PtRh5S8 in #216 | ML-HSE06 | predicted bandgap 0.00 eV